# ML estimates (not simulated directly)

## Hg$_2$P$_3$Cl(100) slab (space group C2/c, No. 15)
ML-r2SCAN+rVV10 results
surface energy σ: 0.58 J/m^2

## La$_2$HPO$_2$ (space group Imm2, No. 44)
ML-r2SCAN+D4 results
B$_0$: 77 GPa

## a-Zr$_{17.6}$Ta$_{12.2}$Ca$_{2.2}$O$_{67.9}$
ML-r2SCAN+rVV10 results
remark: a learned potential made the glass
density (d): 6.42 g cm⁻³

## Ag$_2$CdSnS$_4$ (space group I$\bar{4}$, No. 82), point defect V$_\text{Cd}$, under the most favorable growth conditions for the defect
ML-r2SCAN with HSE06 band edges results
remark: further charges may be stable
formation energy with the Fermi level at midgap: 1.56 eV

## Na$_2$Sn$_2$S$_3$(100) slab (space group I2$_1$3, No. 199)
ML-r2SCAN+rVV10 results
surface energy σ: 0.39 J/m^2

## Y$_3$AlSi$_3$ (space group Cmcm, No. 63), point defect V$_\text{Si}^{0}$, Si-rich growth conditions
ML-r²SCAN results
formation enthalpy: 2.06 eV

## ScPSe3S (space group P-1), N on S's site
ML-r2SCAN+rVV10 with HSE06 band edges results
remark: further charges may be stable
(0/-1) thermodynamic transition level above the valence band edge: 0.70 eV

## Ca$_8$AsN$_2$ (space group C2/m, No. 12)
ML-r2SCAN+rVV10 results
estimated band-gap energy: 0.00 eV

## In$_2$O$_3$(110) (bixbyite structure)/Pb(111) interface
ML-r2SCAN+rVV10 with HSE06 band edges results
n-SBH: -0.17 eV

## AgAu$_2$Zn (space group Cmmm, No. 65)
ML-r²SCAN results
G-modulus: 25.6 GPa

## CaSc$_4$Te$_5$ (space group Im$\bar{3}$m, No. 229)
ML-r2SCAN+rVV10 results
unscreened plasma frequency: 4.07 eV

## Ti-terminated CaTiO$_3$(010) (orthorhombic perovskite structure)/Pd(111) interface
ML-r2SCAN+rVV10 with HSE06 band edges results
n-SBH: 1.00 eV

## RbBa$_2$Mg$_2$F$_9$(11$\bar{2}$0) slab (space group R3m, No. 160), from the bulk band edges
ML-HSE06 results
ionization potential (IP): 9.66 eV

## Ca$_2$PtSiO$_6$ (space group P2$_1$/c, No. 14), point defect As$_\text{O}$, under the most favorable growth conditions for the defect
ML-r2SCAN with HSE06 band edges results
remark: further charges may be stable
formation energy with the Fermi level at midgap: 7.21 eV

## amorphous indium-antimony-tellurium (24 at.% In, 18 at.% Sb and 58 at.% Te)
ML-r2SCAN+rVV10 results
remark: a learned potential made the glass
modulus of elasticity in tension: 24.0 GPa

## Ba$_4$Cr$_2$NbS$_9$(30$\bar{3}$2) slab (space group P321, No. 150), from the bulk band edges
ML-r²SCAN results
ionization potential (IP): 3.93 eV